Rough figures, taken from calculations and perturbed at random

monoclinic HfO2 in P21/c, S on O's site next to interstitial Cu by approximate HSE06 (remark: a level of S_O–Cu_i may be missing) -> (2+/1+) CTL above the VBM 1.85 eV
α-quartz GeO2 in P3121, Hf on Ge's site next to N on O's site by approximate HSE06 -> (1+/0) CTL above the VBM 2.69 eV
low quartz (SiO2), F_i-S_O by approximate HSE06 (remark: S_O–F_i(+3) can rearrange into a lower defect; S_O–F_i(+3) may not be converged; the host may rearrange around S_O–F_i(+3)) -> (3+/1+) CTL above the VBM 0.36 eV
AlN, S_N-Li_Al by approximate HSE06 -> (1+/0) CTL above the VBM 0.2 eV
4H-SiC, Ga_Si defect by approximate HSE06 -> (0/1-) CTL above the VBM -0.38 eV
diamond cubic Si in Fd-3m, Au on Si's site next to C on Si's site by approximate HSE06 (remark: at or just beyond a band edge in HSE06) -> (1-/2-) CTL above the VBM 0.99 eV
ordered Hf0.5Zr0.5O2 in Pc, V_O-La_Hf, an ordered alloy by approximate HSE06 -> (1+/0) CTL above the VBM 3.4 eV
ZnO, Mg_Zn-Ag_Zn by approximate HSE06 -> (0/1-) CTL above the VBM 1.87 eV
sapphire (Al2O3), Zn_Al-C_Al by approximate HSE06 -> (1-/2-) CTL above the VBM 5.14 eV
rutile SnO2, V_Sn-V_O by approximate HSE06 (remark: v_O–v_Sn(+2) can rearrange into a lower defect; the host may rearrange around v_O–v_Sn(+2); a lower state of v_O–v_Sn(+2) may be missing; the host may rearrange around v_O–v_Sn(+1); v_O–v_Sn can rearrange into a lower defect) -> (2+/1+) CTL above the VBM 0.85 eV
wurtzite GaN in P63mc, In on Ga's site next to interstitial Ga by approximate HSE06 -> (3+/1+) CTL above the VBM 1.58 eV
zinc-blende Si0.5Ge0.5 in F-43m, H_i-V_Si, an ordered alloy by approximate HSE06 -> (1+/0) CTL above the VBM 0.07 eV
beta-Si3N4, Ti_Si-Ge_Si by approximate HSE06 -> (0/1-) CTL above the VBM 3.73 eV
bixbyite In2O3 in Ia-3, Ti_In-C_O by approximate HSE06 (remark: C_O–Ti_In(+7) has rearranged away from the named sites; the host may rearrange around C_O–Ti_In(+7); C_O–Ti_In(+7) may not be converged; the host may rearrange around C_O–Ti_In(+5); C_O–Ti_In(+5) may not be converged) -> (7+/5+) CTL above the VBM 1.4 eV